Estimates for ideal, clean interfaces

| crystal | functional | remark | work of separation [J/m²] |
|---|---|---|---|
| orthorhombic ZrGe2 (021)/tetragonal Bi2O2Te (103) junction | estimated r2SCAN+rVV10 | this method failed a lab check: work of separation | 1.3 |
| P63/mcm Nb5N6(0001) on P63/mmc Na3Sb(10-10) | estimated r2SCAN+rVV10 | this method failed a lab check: work of separation | 1.9 |
| cubic TiC (100)/cubic Ti3AlN (100) junction | estimated r2SCAN+rVV10 | - | 2.8 |
| Cmcm NbB(001) on Fm-3m Tl2PtCl6(111) | estimated r2SCAN+rVV10 | this method failed a lab check: work of separation | 1.4 |